- Hf2ON2 (space group I4/mmm), Sm on Hf's site: ML-DFT-HSE06 (remark: further charges may be stable; 4f levels left out) acceptor ionization energy (0/−) 0.1 eV
- MgTiGeO5 (space group P-1), Al_Ti: ML-r2SCAN with HSE06 band edges (remark: further charges may be stable) acceptor ionization energy (0/−) 1.4 eV
- Hg2CdTe3 (space group Cmc21), Cd_i: ML-DFT-HSE06 (remark: further charges may be stable) acceptor ionization energy (0/−) 0.9 eV
- Zn3WN4 (space group Pmn21), O on N's site: ML-DFT-HSE06 (remark: further charges may be stable) acceptor ionization energy (0/−) 3.4 eV
- MgSnSb2 (space group I-42d), Nb_Sn: ML-r2SCAN+rVV10 with HSE06 band edges (remark: further charges may be stable) acceptor ionization energy (0/−) 0.7 eV
- IrSb2 (space group P21/c), V_Sb: ML-r2SCAN with HSE06 band edges (remark: further charges may be stable) acceptor ionization energy (0/−) 0.3 eV
- Y2O3 (space group Ia-3), Zr_Y: ML-PBE0 (remark: further charges may be stable) acceptor ionization energy (0/−) 5.8 eV
- La2SnS5 (space group Pbam), Mg_La: ML-DFT-HSE06 (remark: further charges may be stable) acceptor ionization energy (0/−) 0.0 eV
- In3IrO6 (space group R-3), N_O: ML-DFT-HSE06 (remark: further charges may be stable) acceptor ionization energy (0/−) 0.7 eV
- MgHf2O5 (space group Cmcm), Fe_Hf: ML-DD-RSH-CAM (remark: further charges may be stable) acceptor ionization energy (0/−) 2.3 eV
- BaSi(PO4)2 (space group C2/m), Fe_Si: ML-DFT-HSE06 (remark: further charges may be stable) acceptor ionization energy (0/−) 1.4 eV
- C4N4S3 (space group P21/m), V_N: ML-r2SCAN+rVV10 with HSE06 band edges (remark: further charges may be stable) acceptor ionization energy (0/−) 2.2 eV
- Ag2O3 (space group Fdd2), I_O: ML-r2SCAN with HSE06 band edges (remark: further charges may be stable) acceptor ionization energy (0/−) 1.7 eV
- AuOF (space group R-3), S_F: ML-r2SCAN with HSE06 band edges (remark: further charges may be stable) acceptor ionization energy (0/−) 2.9 eV
- Cu2BeSiTe4 (space group I-42m), Al_Si: ML-r2SCAN+rVV10 with HSE06 band edges (remark: further charges may be stable) acceptor ionization energy (0/−) 0.0 eV
- rhombohedral ScF3 (space group R-3c), V_F: ML-DFT-HSE06 (remark: further charges may be stable) acceptor ionization energy (0/−) 8.3 eV